Estimates, from a fitted model

Columns: ML-estimated melting temperature [K]; ML-estimated hardness [HV]
Mg2.6Cr0.4O4, 1867 1000
Ti0.4Al0.6N (Fm-3m), 2335 2800
Bi2Cl9K3, 775 53
Cu4Ge5Sr2, 1208 410
In3S, 703 67
TlCl3 (R-3), 451 50
CeK8O6, 1195 170
AgB2 (Fm-3m, #225), 1556 1400
Nb0.9Ta0.1C0.94, 3597 1900
Br6Cl10Pb2Rb9Tb, 857 47
MgSr2, 903 79
ErF7Mg2, 1359 380
Hf0.58Sn0.42S2, 1369 250
Sr3La3Ag3Pt2Se11, 1379 210
AlCa2, 1034 240
Al5Ba3Mo2, 1250 410
Y4WC2O13, 1711 586
Tl1.3Rb0.7PdCl4, 621 74
H3Yb, 997 420
As2Na2S6Sn (P-3, #147), 751 63
Ag2RhBr5, 689 76
AsC2In, 1515 1300
As2K2O8Ti, 1194 350
InIr3, 1874 490
Hf3Ni5, 1673 1000
RuSi2, 1839 1300
Mg7Y2, 1029 170
F7MnTl, 602 210
Br3CaK, 916 34
Ir8Pd9Pr26, 1153 300
Br2Eu (P2_1/c, #14), 1029 69
Mo2P, 2115 1100